Machine-learning estimates, not calculations

| Compound | Theory | Remark | W_sep [J/m^2] |
|---|---|---|---|
| film of AlB2-type ytterbium disilicide (11-21) on orthorhombic indium(I) iodide (001) | ML-r²SCAN+rVV10 | this method failed a lab check: work of separation | 0.8 |
| titanium nitride (001)/titanium disilicide (010) (C49 structure) interface | ML-r²SCAN+rVV10 | this method has passed no lab check, and failed one on pairs that react | 2 |
| P63/mmc Hf(0001) on Pm-3m CoAl(110) | ML-r²SCAN+rVV10 | - | 4.4 |
| film of hexagonal nickel arsenide (10-10) on trirutile magnesium bismuthate (101) | ML-r²SCAN+rVV10 | this method failed a lab check: work of separation | 2.6 |
| R-3m Bi(01-15) on R-3m Sb(0001) | ML-r²SCAN+rVV10 | - | 0.3 |
| film of hexagonal niobium diselenide (0001) on hexagonal NbAu2 (10-10) | ML-r²SCAN+rVV10 | - | 2.4 |
| film of orthorhombic Ta5B6 (010) on tetragonal CuAu (101) | ML-r²SCAN+rVV10 | - | 4 |
| film of orthorhombic Ag5SbS4 (010) on rock-salt potassium hydride (110) | ML-r²SCAN+rVV10 | - | 0.6 |